Machine-learning estimates, not calculations

Crystal & Symmetry & Case & Functional & Remark & Result \\
\hline
Al2O3 & R-3c & P migration by the vacancy mechanism, corundum, on O's site, paired with a vacancy of O, charge -1 & ML-HSE06 & - & hopping barrier for long-range diffusion 4.96 eV \\
4H-SiC & - & Ti_Si substitutional defect paired with Ag substituting for Si at nearest-neighbour distance & ML-HSE06 & shallow levels aren't counted & CBM-referenced depth of ε(0/-1) 2.33 eV \\
α-quartz SiO2 & - & N on O's site next to interstitial Cu & ML-HSE06 & shallow levels aren't counted & 0/-2 charge-state transition energy above the VBM 6.98 eV \\
tetragonal SrTiO3 & - & nearest-neighbour configuration of Sn occupying one Sr site and the C-on-Sr substitution & surrogate HSE06 & - & pair binding energy at total charge +5 0.43 eV \\
β-Si3N4 & - & single As atom replacing Si in the first coordination shell of a single Nb atom replacing Si & ML-HSE06 & - & defect-pair binding energy for As_Si(-3) + Nb_Si(-1) → As_Si–Nb_Si(-4) 0.05 eV \\
Y2O3 & - & mobile interstitial Mn [0], bixbyite & surrogate HSE06 & - & long-range migration barrier 0.72 eV \\
wurtzite GaN & - & complex of substitutional chlorine on the nitrogen sublattice and a beryllium interstitial & ML-estimated HSE06 & - & pair binding energy for a Fermi level at the conduction band's bottom 0.58 eV \\
beta-Ga2O3 & C2/m & complex of substitutional Fe on the Ga site and the Hf-on-Ga substitution at nearest-neighbour separation & ML-HSE06 & shallow levels aren't counted & +1/0 level relative to the VBM 3.24 eV \\